{"formula": "actinium oxyfluoride (AcOF)", "sg": "F-43m, no. 216", "case": "(100) slab", "xc": "ML-r²SCAN+rVV10", "ionization energy [eV]": 4.88}